Surrogate-model predictions for real and hypothetical materials (not first-principles results)

Compound  Symmetry  Theory  Result
K2SnCrCl6  Pm  ML-r2SCAN+U+rVV10  hole mass 5.0 m_e
Rb3Bi2Cl6F3  P-3m1  ML-r2SCAN+rVV10  hole mass 1.33 m_e
K2In3Ga3Cl8  P-1  ML-r2SCAN+rVV10  hole mass 1.99 m_e
TlMoO2Cl  P2_1  ML-r2SCAN+rVV10  hole mass 1.81 m_e
Co3MnSe4  P-43m  ML-DFT (r2SCAN)  hole mass 2.54 m_e
C11H9N3O2S  P21  ML-r2SCAN+rVV10  hole mass 8.0 m_e
InNbS4  I-4  ML-r2SCAN+rVV10, without spin-orbit coupling, averaged at 300 K, over all directions  mean hole mass 1.62 mₑ
NaMgTl5S9  F-43m  ML-DFT (r2SCAN)  hole mass 1.59 m_e
SrFeSi2O6  Pbcn  ML-r2SCAN+U  hole mass 32.3 m_e
HgCd2S3  Fdd2  ML-DFT (r2SCAN)  hole mass 0.98 m_e
Ga2SiS5  C2/m  ML-r2SCAN+rVV10  hole mass 1.57 m_e
Ca2Zn(LaO3)2  C2/m  ML-DFT (r2SCAN)  hole mass 2.06 m_e